Formula	Symmetry	Functional	Result
CsK3BeTe2	P1, triclinic	ML-r²SCAN+rVV10 shifted to the HSE06 gap	predicted absorption onset relative to the band gap 0.27 eV
MgAu3Zn4	R-3m, rhombohedral	ML-r²SCAN	lateral contraction ratio ν 0.41